Estimated by a model fitted to DFT

compound; theory; work of separation [J/m²]
I4/mmm WSi₂(001) grown on Pm3̄m Sr₃SnO(100); ML-estimated r²SCAN+rVV10; 2.2
P6₃/mmc NiSb(0001) grown on I4₁/amd YSi₂(001); ML-estimated r²SCAN+rVV10; 3.3